non-crystalline (ZnO)0.488(In2O3)0.152(MgO)0.293(Ga2O3)0.067 was studied in ML-r²SCAN+rVV10 (remark: a learned potential made the glass), where its E equals 105 GPa.
amorphous Si93Zr7 was studied in ML-r2SCAN (remark: a learned potential made the glass; the modulus is about 15% above a fully relaxed glass's), where its E equals 103 GPa.
non-crystalline (GeO2)0.667(B2O3)0.333 was studied in ML-r²SCAN+rVV10 (remark: a learned potential made the glass), where its E equals 35.3 GPa.
Within ML-r²SCAN+rVV10, Ta$_2$O$_5$-doped In$_2$O$_3$ glass (16 mol% Ta$_2$O$_5$) (remark: a learned potential made the glass) is found to have an E of 105 GPa.
Within ML-r²SCAN+rVV10, non-crystalline Sr53Te47 (at.%) (remark: a learned potential made the glass) is found to have an E of 31.1 GPa.
Within ML-r²SCAN+rVV10, amorphous B72Si28 at 2.713 g/cm³ (remark: a learned potential made the glass) is found to have an E of 268 GPa.
Within ML-r²SCAN+rVV10, non-crystalline (ZrO2)0.613(SiO2)0.312(Ta2O5)0.075 (remark: a learned potential made the glass) is found to have an E of 104 GPa.
amorphous Al88Hf8Ba4 oxynitride with 45% N was studied in ML-r²SCAN+rVV10 (remark: a learned potential made the glass), where its E equals 176 GPa.
Within ML-r²SCAN+rVV10, non-crystalline (ZrO2)0.76(TiO2)0.24 (remark: a learned potential made the glass) is found to have an E of 138 GPa.
Within ML-r²SCAN+rVV10, amorphous Ga14As3Te83 (remark: a learned potential made the glass) is found to have an E of 20.8 GPa.
non-crystalline Ge18As29Te42Se11 (at.%) was studied in ML-r²SCAN+rVV10 (remark: a learned potential made the glass), where its E equals 20.7 GPa.
amorphous Ag34As63Te3 was studied in ML-r²SCAN+rVV10 (remark: a learned potential made the glass), where its E equals 43.5 GPa.
amorphous Ge26Se58Te16 was studied in ML-r²SCAN+rVV10 (remark: a learned potential made the glass), where its E equals 15.0 GPa.
amorphous Ni54Ti35Co6La5 was studied in ML-r2SCAN (remark: a learned potential made the glass; the modulus is about 15% above a fully relaxed glass's), where its E equals 102 GPa.
Within ML-r2SCAN, amorphous Fe57B28Mo15 (remark: a learned potential made the glass; the modulus is about 15% above a fully relaxed glass's) is found to have an E of 196 GPa.
Within ML-r²SCAN+rVV10, amorphous Ni67Al33 oxide (remark: a learned potential made the glass) is found to have an E of 122 GPa.
non-crystalline (SnO2)0.607(GeO2)0.188(ZnO)0.157(Al2O3)0.047 was studied in ML-r²SCAN+rVV10 (remark: a learned potential made the glass), where its E equals 116 GPa.
Within ML-r²SCAN+rVV10, non-crystalline As31Sb35P22Te12 (at.%) (remark: a learned potential made the glass) is found to have an E of 31.1 GPa.
Within ML-r²SCAN+rVV10, non-crystalline La0.43Hf0.23Ba0.23Al0.11O0.6N0.6 (remark: a learned potential made the glass) is found to have an E of 69 GPa.
Within ML-r²SCAN+rVV10, non-crystalline Co63N31H6 (at.%, ρ = 3.420 g/cm³) (remark: a learned potential made the glass) is found to have an E of 404 GPa.
non-crystalline (La2O3)0.381(Nb2O5)0.206(SiO2)0.413 was studied in ML-r²SCAN+rVV10 (remark: a learned potential made the glass), where its E equals 76 GPa.
non-crystalline Mg31Ag14In12Se43 (at.%) was studied in ML-r²SCAN+rVV10 (remark: a learned potential made the glass), where its E equals 47.7 GPa.
Within ML-r²SCAN+rVV10, Ta$_2$O$_5$-BaO-GeO$_2$-Ga$_2$O$_3$ glass (31.9 mol% BaO, 23.2 mol% GeO$_2$ and 10.1 mol% Ga$_2$O$_3$, balance Ta$_2$O$_5$) (remark: a learned potential made the glass) is found to have an E of 71 GPa.
non-crystalline (SnO2)0.515(In2O3)0.198(ZnO)0.287 was studied in ML-r²SCAN+rVV10 (remark: a learned potential made the glass), where its E equals 115 GPa.